VFeSb (100) (F-43m) on a CaUO4 (01-12) (R-3m) substrate
functional: ML-r2SCAN+rVV10 with HSE06 band edges
VBO (VFeSb − CaUO4): 2.27 eV

Al (aluminum) [P6_3/mmc, no. 194], single tantalum impurity atom
functional: ML-r²SCAN
solution enthalpy referenced to the pure solute element: -0.54 eV

PtPdFe2Ga2 [P-3, no. 147]
functional: ML-r²SCAN
ω_p: 4.28 eV

AuHf electrode on a-Al2O3, interfacial oxygen 4.5 nm⁻²
functional: ML-r²SCAN
remark: a learned potential made the glass
unrelaxed W_sep: 3.35 J m-2

Ru (ruthenium) [P6_3/mmc, no. 194], single titanium impurity atom
functional: ML-r²SCAN
solution enthalpy referenced to the pure solute element: -1.09 eV

Ca2CrCoO7 [Cm]
functional: ML-r2SCAN+U
effective mass of holes: 5.3 m_e

BiSbSe3 in bilayer form
functional: ML-r2SCAN+rVV10
remark: this method failed a lab check
work of adhesion (W_ad): 0.290 J m-2

MnVCdB4WAu4 [Imm2, no. 44]
functional: ML-r²SCAN
ω_p: 3.27 eV

C-type gadolinium oxide, vacancy-mediated oxygen self-diffusion, ion charge: -2, path: the easiest
functional: ML-HSE06 on a learned potential's paths
migration barrier: 0.89 eV

Cu6PbF12 [R-3]
functional: ML-r²SCAN
estimated band-gap energy: 0.00 eV

Ni2Th2SbP [P-6m2, no. 187]
functional: ML-r²SCAN
ω_p: 2.45 eV

Zn3RhY2 [P6/mmm, no. 191], (0001) surface plane
functional: ML-r²SCAN
work function: 3.06 eV

YbCaPBr [R3m, no. 160]
functional: ML-r2SCAN+rVV10
formation energy: -1.80 eV/atom

SrSb2 [P21/m], (21-1) surface
functional: ML-r2SCAN+rVV10
specific surface energy: 0.59 J m-2

Cu3Sr2O4Br2 [I4/mmm, no. 139], (103) surface plane, from the bulk band edges
functional: ML-HSE
E_vac − E_VBM: 5.34 eV

amorphous Si73Zr27 oxynitride with 73% N
functional: ML-r2SCAN+rVV10
remark: a learned potential made the glass
modulus of elasticity in tension: 176 GPa

Hf5Mn2Be3As4Pd6 [P4/mmm]
functional: ML-r²SCAN
rigidity modulus: 63 GPa

Zr7Y2Sb10 [P-1, no. 2]
functional: ML-r²SCAN
bulk modulus: 79 GPa

RbCu2VS4 [Ama2], Ge on V's site
functional: ML-r2SCAN with HSE06 band edges
remark: further charges may be stable
trap level E_t − E_v (0/1-): 0.69 eV

LaAlO3 [R-3c], F on O's site, in the growth that favours it most
functional: ML-r2SCAN with HSE06 band edges
remark: further charges may be stable
formation energy with the Fermi level at midgap: -0.95 eV

PtGeS3 [C2/m, no. 12], germanium antisite on the platinum site
functional: ML-HSE
remark: further charges may be stable
trap level E_t − E_v (1+/0): 0.50 eV

LiP3 [Pmn2_1, no. 31]
functional: ML-r2SCAN+rVV10
effective mass of holes: 0.81 m_e

In0.5Al0.5As0.6875Sb0.3125/In0.875Ga0.125As0.875P0.125 heterojunction, pseudomorphic on InP(001)
functional: ML-HSE06 + SOC
remark: this method failed a lab check
CBO (In0.875Ga0.125As0.875P0.125 − In0.5Al0.5As0.6875Sb0.3125): -0.73 eV

NaF (100) (Fm-3m) on top of RbLaSe2 (11-20) (R-3m)
functional: ML-r2SCAN+rVV10
remark: this method failed a lab check
ideal work of separation (W_sep): 0.33 J m-2

P63/mcm Ta5N6(10-10) on Cmcm Ca3VN3(100)
functional: ML-r2SCAN+rVV10 with HSE06 band edges
remark: this method failed a lab check
Φ_Bn: 0.88 eV

In0.0625Ga0.9375As/In0.5Al0.5As0.875Sb0.125 heterojunction, pseudomorphic on InP(001)
functional: ML-HSE06 + SOC
remark: this method failed a lab check
VBO (In0.0625Ga0.9375As − In0.5Al0.5As0.875Sb0.125): 0.22 eV

Zn4RhCoSr2 [Amm2, no. 38]
functional: ML-r²SCAN
formation energy: -0.23 eV/atom

KFeO2 (potassium ferrite) [P4_12_12, no. 92], pair of Fe_K and K_Fe antisite defects, charge: 0
functional: ML-r2SCAN+U
site-exchange energy for two neighboring atoms: 3.91 eV

Th8Br21Cl8F3 [P-6]
functional: ML-r2SCAN+rVV10
effective mass of holes: 4.0 m_e

CuCa2As2 [I4/mmm, no. 139]
functional: ML-r2SCAN+rVV10
estimated band-gap energy: 0.00 eV

amorphous Si0.52Te0.34Ge0.14
functional: ML-r2SCAN+rVV10
remark: a learned potential made the glass
volumetric mass density: 4.11 g/cm³

MoTaSr2Na3O7 [Fddd, no. 70]
functional: ML-r²SCAN
bulk modulus: 105 GPa